Output of a DFT surrogate for known or invented materials (not simulated directly):

With ML-r2SCAN meta-GGA, we obtain for Re3Ni2Ir [C2/m] an estimated band gap of 0.0 eV.

Calculations on LaW2Mn2 [P2/m] with ML-r2SCAN meta-GGA yield an estimated band gap of 0.0 eV.

With ML-r2SCAN meta-GGA, we obtain for NaTi4S8 [P4_2mc] a bulk modulus of 33 GPa.

Calculations on a Sb(Te) center in Ga2Te3 [Cc] (Δμ at the growth limit of lowest defect ΔHf) with ML-r2SCAN+rVV10 with HSE06 band edges (remark: further charges may be stable) yield a formation energy with Fermi level in mid gap of 0.5 eV.

With ML-r2SCAN+rVV10, we obtain for CsKAs [R-3m] (temperature: 300) a mean lattice thermal conductivity with one isotope of each element at 300 K by the Boltzmann equation in r2SCAN of 0.5 W/(m K).

Calculations on BaCo on amorphous Al2O3 with 7 O/nm² between them with ML-r2SCAN meta-GGA (remark: a learned potential made the glass) yield a unrelaxed work of separation of 2.1 J/m².

With ML-r2SCAN+rVV10 with HSE06 band edges, we obtain for Re(0001) on SnO2(101) an electron barrier of 0.0 eV.

Calculations on monolayer InSe on Mo(111) with ML-r2SCAN+rVV10 with HSE06 band edges (remark: this method failed a lab check) yield an electron barrier of 1.0 eV.

Calculations on LiAgAl2S4 [Pc] with ML-r2SCAN meta-GGA yield a shear modulus of 23 GPa.

Calculations on the (11-22) surface of RuGa [P6/mmm] with ML-r2SCAN meta-GGA yield a surface energy of 1.7 J/m2.

Calculations on In(101) on LiAlO2(100) with ML-r2SCAN+rVV10 with HSE06 band edges yield an electron barrier of 2.1 eV.

Calculations on Ca2Co6Zr [Fm-3m] with ML-HSE06 hybrid DFT yield an estimated band gap of 0.0 eV.

With ML-r2SCAN meta-GGA, we obtain for the ZrCr2/InAlAs2(001) interface an interface energy of 0.0 J/m².

With ML-r2SCAN meta-GGA, we obtain for Hf3Ta3Co16Ge7 [Fm-3m] a formation energy of -0.3 eV/atom.

With ML-DFT (PBEsol), we obtain for Gd3Cu4Ge4 [Immm] a bulk modulus of 108 GPa.

Calculations on RbTaWO6 [Pnma] with ML-PBEsol+U (remark: without LO-TO splitting) yield a highest zone-center phonon of 991 cm-1.

With an ML model of an optimally tuned hybrid with spin-orbit coupling, we obtain for Li2BeCl4 [P-1] an estimated band gap of 9.8 eV.

With ML-HSE06 hybrid DFT, we obtain for amorphous Si57Y27Sc16 oxynitride with 15% N (remark: a learned potential made the glass) an estimated gap with tail states of 4.8 eV.

Calculations on the (100) surface of KTlSiSeS2 [C2/m] (from the bulk band edges) with ML-HSE06 hybrid DFT yield an ionization potential of 5.2 eV.

With ML-r2SCAN meta-GGA, we obtain for Rh7Zn4 [P-6m2] a plasma frequency of 3.9 eV.

Calculations on Sc0.54Nb0.46OxNy glass (N/(N+O) = 0.29) with ML-r2SCAN meta-GGA (remark: a learned potential made the glass) yield a static dielectric constant of 27.

Calculations on K4Dy2ThCl14 [I-42m] with ML-r2SCAN+rVV10 yield a hole mass of 4 m_e.

Calculations on amorphous Ge12Te59S29 with ML-r2SCAN with HSE06's shift (remark: a learned potential made the glass; this method failed a lab check) yield an estimated Tauc gap of 0.7 eV.

Calculations on C2/c Pd5B2(100) on P-43m Cu3TaS4(110) with ML-r2SCAN+rVV10 with HSE06 band edges (remark: this method failed a lab check) yield an electron barrier of 1.5 eV.

Calculations on the (100) surface of RhP4F12 [I-43m] with ML-r2SCAN+rVV10 yield an ionization potential of 6.5 eV.

Calculations on the K/O-terminated diamond(001) interface with ML-r2SCAN meta-GGA yield an interface energy of -2.7 J/m².

With ML-HSE06 hybrid DFT, we obtain for ordered CaSnSb1.5P0.5 [C2] an estimated band gap of 1.0 eV.

With ML-r2SCAN+rVV10 with HSE06 band edges, we obtain for a Cu3Sn(100)/SnS2(0001) stack (remark: this method failed a lab check) an electron barrier of 0.3 eV.

Calculations on CoTi2O4 [I4_1/a] with ML-r2SCAN+U yield an electronic permittivity of 6.2.

Calculations on the ZrSi2/AlGaN2(000-1) interface with ML-r2SCAN with HSE06 band edges (remark: this method failed a lab check) yield an electron barrier of 1.8 eV.

Calculations on the (102) surface of Pb2P3O6Br [P2_1/m] with ML-r2SCAN meta-GGA yield a surface energy of 0.2 J/m2.

With ML-r2SCAN meta-GGA, we obtain for a crystalline W3TaN4 gate on amorphous Al2O3, with 4.5 O/nm² at the interface (remark: a learned potential made the glass) a unrelaxed work of separation of 3.5 J/m².